# Predictions of a model fitted to DFT for possibly hypothetical materials (not calculations)

Calculations on InAs0.9375P0.0625/In0.0625Ga0.9375As0.3125Sb0.6875 on In0.0625Ga0.9375As(001) with ML-HSE06 with spin–orbit coupling (remark: this method failed a lab check) yield a conduction band offset ΔE_c (positive if lower in InAs0.9375P0.0625) of 0.73 eV.